The numbers that follow are not calculations or measurements: all are machine-learned estimates of what the specified method would give. Some random noise has been added.

In the case of a chromium–gallium defect pair (Cr_i–Ga_Ge) in diamond-cubic Ge (Fd-3m, No. 227), the binding energy (positive if they attract) (between neutral defects) from ML-predicted DFT-HSE06 is 1.1 eV.
If you need the interstitial detachment energy (cost of moving the added interstitial far from the cluster, all species neutral) for diamond-cubic Ge (Fd-3m) containing hafnium at an interstitial site attached to a complex of one vacancy and two Al on adjoining lattice sites, ML-predicted DFT-HSE06 gives about 2.5 eV.
The value we adopt for the ML-predicted DFT-HSE06 pairing energy (energy cost of separating the pair) for neutral pair from neutral constituents of the (Al_i–C_Ge) defect complex in zinc-blende Si0.5Ge0.5 (F-43m, ordered mixed crystal) is about 1.4 eV.
Turning to the Ta-vacancy pair (Ta_i–Va_Ge) in zinc-blende Si0.5Ge0.5 (an ordered alloy), the ML-predicted DFT-HSE06 association energy for neutral pair from neutral constituents (positive if bound) amounts to 2.6 eV.
Within ML-predicted DFT-HSE06, the pair binding energy (> 0 is attractive) for neutral pair from neutral constituents for tantalum at an interstitial site paired with aluminum at an interstitial site in zincblende Si0.5Ge0.5 (an ordered alloy) comes to 0.7 eV.
The table lists the ML-predicted DFT-HSE06 E<sub>bind</sub> for neutral defects (energy cost of separating the pair) for Mn on Ge's site next to interstitial Cr in diamond-cubic Ge (Fd-3m) as 2.6 eV.
In ML-predicted DFT-HSE06, the neutral-interstitial binding energy associated with diamond-cubic germanium containing the Nb_i defect attached to the dopant-decorated vacancy B2V is 4.53 eV.
The short answer is that the ML-predicted DFT-HSE06 incremental binding energy (separate cluster and interstitial minus the combined complex, all neutral) for the BiV complex in diamond-cubic Ge (Fd-3m) after capturing an extra silver atom between lattice sites is about 3.1 eV.
Checked the ML-predicted DFT-HSE06 binding energy Eb (neutral defects, isolated defects minus complex) for a substitutional boron dopant neighboring nickel at an interstitial site in diamond cubic Si and got 1.3 eV.
For the (Fe_{Si}–Se_{Si}) defect complex in diamond cubic elemental silicon (Fd-3m), the binding energy of the complex for neutral pair from neutral constituents (isolated defects minus complex) at the ML-predicted DFT-HSE06 level of theory is 1.91 eV.
If you need the binding energy (neutral pair from neutral constituents, isolated defects minus complex) for substitutional Pd neighboring the vacancy in diamond cubic silicon (Fd-3m, No. 227), ML-predicted DFT-HSE06 gives 2.5 eV.
